Properties predicted by machine learning for possibly hypothetical materials (not first-principles results)

| formula | method | remark | formation energy [eV/atom] |
|---|---|---|---|
| glassy Ge29Se27Ga19As16S9 | ML-r²SCAN+D3 | a learned potential made the glass | -0.23 |
| glassy Te55Ge23Se17Si5 | ML-r²SCAN+D3 | a learned potential made the glass | -0.01 |
| glassy Sc0.64Si0.36O1.46N0.14 | ML-r2SCAN | a learned potential made the glass | -3.20 |
| amorphous As41Ge30Se17Te12 | ML-r²SCAN+D3 | a learned potential made the glass | 0.04 |
| glassy Ge45Se30Te25 | ML-r²SCAN+D3 | a learned potential made the glass | -0.05 |
| glassy Al0.52Si0.48O0.94N0.53 | ML-r2SCAN | a learned potential made the glass | -2.27 |
| amorphous Si24Sb10Te53Se13 | ML-r²SCAN+D3 | a learned potential made the glass | -0.06 |
| amorphous Si73Al27 oxide | ML-r2SCAN | a learned potential made the glass | -2.94 |
| glassy Si0.48Ti0.43Al0.09O1.17N0.52 | ML-r2SCAN | a learned potential made the glass | -2.32 |
| glassy Si0.77Ta0.23O1.36N0.5 | ML-r2SCAN | a learned potential made the glass | -2.31 |
| glassy Se70Ge19Te11 | ML-r²SCAN+D3 | a learned potential made the glass | -0.07 |
| amorphous Si58Sc26Y12Sr4 oxide | ML-r2SCAN | a learned potential made the glass | -3.23 |
| glassy Te52Se21As18Ge9 | ML-r²SCAN+D3 | a learned potential made the glass | 0.05 |
| glassy S46Ge31Ga12As11 | ML-r²SCAN+D3 | a learned potential made the glass | -0.26 |
| glassy Si0.82Al0.11Ti0.07O1.12N0.55 | ML-r2SCAN | a learned potential made the glass | -2.24 |
| amorphous Ge56Ga7Se37 | ML-r²SCAN+D3 | a learned potential made the glass | -0.12 |